Estimates for ideal, clean interfaces

Task: estimate the estimated r²SCAN+rVV10 result for the RuAl(100) [Pm-3m]/Ti3InN(100) [Pm-3m] interface.
Answer: work of separation (WoS) 7.18 J m-2

Q: What does estimated r²SCAN+rVV10 give for the ScB12(100) [Fm-3m]/Cr3C(011) [Pnma] interface?
A: The work of separation (WoS) is 5.3 J m-2.

Task: estimate the estimated r²SCAN+rVV10 result for the Zr(0001)/ζ-Fe2N-type Mo2C(110) interface (remark: this method has passed no lab check, and failed one on pairs that react).
Answer: interfacial cleavage energy 4.81 J m-2

Task: estimate the estimated r²SCAN+rVV10 result for the Pd2Ge(10-10) [P-62m]/HfTe2(0001) [P-3m1] interface.
Answer: work of separation (WoS) 0.97 J m-2

Task: estimate the estimated r²SCAN+rVV10 result for Pbam Y4C5(010) on R-3c Ni3C(10-14).
Answer: work of separation (WoS) 3.56 J m-2

Task: estimate the estimated r²SCAN+rVV10 result for the NbRh3(110) [Pm-3m]/FePt(001) [P4/mmm] interface.
Answer: work of separation (WoS) 4.93 J m-2

Task: estimate the estimated r²SCAN+rVV10 result for the BaZnOS(110) [Cmcm]/CuNbO3(110) [C2/m] interface.
Answer: work of separation (WoS) 1.33 J m-2

Task: estimate the estimated r²SCAN+rVV10 result for the Al(111)/pseudobrookite-type Ta3N5(011) interface (remark: this method failed its lab check).
Answer: interfacial cleavage energy 1.27 J m-2

Task: estimate the estimated r²SCAN+rVV10 result for the Tl(0001) [P63/mmc]/TiAl(101) [P4/mmm] interface.
Answer: work of separation (WoS) 1.67 J m-2

Q: What does estimated r²SCAN+rVV10 give for the Cu2SnTe3(121) [Imm2]/RbCaF3(110) [Pm-3m] interface (remark: this method failed a lab check: work of separation)?
A: The work of separation (WoS) is 0.44 J m-2.

Task: estimate the estimated r²SCAN+rVV10 result for Bi(0001) on Sn-ended Ti2SnC(0001) (211 MAX structure) (remark: this method has passed no lab check, and failed one on pairs that react).
Answer: interfacial cleavage energy 0.65 J m-2

Q: What does estimated r²SCAN+rVV10 give for the La2O2S(0001) [P-3m1]/GeS(001) [Pnma] interface?
A: The work of separation (WoS) is 0.52 J m-2.

Q: What does estimated r²SCAN+rVV10 give for the WN(10-10) [P-6m2]/ZrIr3(111) [Pm-3m] interface?
A: The work of separation (WoS) is 2.6 J m-2.

Task: estimate the estimated r²SCAN+rVV10 result for Rh(111) on Sr-ended SrZrO3(101) (orthorhombic perovskite structure) (remark: this method failed a lab check: a work of adhesion's change between two substrates).
Answer: interfacial cleavage energy 1.16 J m-2

Q: What does estimated r²SCAN+rVV10 give for the Co2FeAl(110) [Fm-3m]/CaZrO3(100) [Pnma] interface (remark: this method failed a lab check: work of separation)?
A: The work of separation (WoS) is 1.58 J m-2.

Task: estimate the estimated r²SCAN+rVV10 result for the Bi2SiO5(100) [Cmc21]/ZnS(100) [F-43m] interface.
Answer: work of separation (WoS) 1.7 J m-2

Task: estimate the estimated r²SCAN+rVV10 result for the Ba4Sb2O(101) [I4/mmm]/CuInS2(103) [I-42d] interface.
Answer: work of separation (WoS) 1.51 J m-2

Task: estimate the estimated r²SCAN+rVV10 result for Fd-3m Ca2Nb2O7(110) on R-3m SrZrN2(10-14).
Answer: work of separation (WoS) 1.33 J m-2

Task: estimate the estimated r²SCAN+rVV10 result for Ag(111) on B-ended ZrB2(0001) (aluminium diboride structure) (remark: this method has passed no lab check, and failed one on pairs that react).
Answer: interfacial cleavage energy 2.91 J m-2

Task: estimate the estimated r²SCAN+rVV10 result for Sr(111) on Al-ended LiAlO2(101) (γ-LiAlO2 structure) (remark: this method failed a lab check: a work of adhesion's change between two substrates).
Answer: interfacial cleavage energy 1.65 J m-2

Task: estimate the estimated r²SCAN+rVV10 result for the CdSnAs2(100) [I-42d]/YCuO2(11-22) [P63/mmc] interface.
Answer: work of separation (WoS) 0.89 J m-2

Q: What does estimated r²SCAN+rVV10 give for the Ni3P(101) [I-4]/Ca2Ge(100) [Pnma] interface (remark: this method failed a lab check: work of separation)?
A: The work of separation (WoS) is 2.04 J m-2.

Task: estimate the estimated r²SCAN+rVV10 result for the VB2(10-11) [P6/mmm]/WB2(0001) [P63/mmc] interface.
Answer: work of separation (WoS) 5.25 J m-2

Task: estimate the estimated r²SCAN+rVV10 result for the Bi(0001) [R-3m]/Co2MnAl(111) [Fm-3m] interface.
Answer: work of separation (WoS) 1.76 J m-2